Estimated by a model fitted to DFT

According to ML-estimated HSE06, Bi on Ge's site next to Hf on Si's site in zinc-blende SiGe (an ordered alloy) has a binding energy (Fermi level at mid-gap) of 0.15 eV.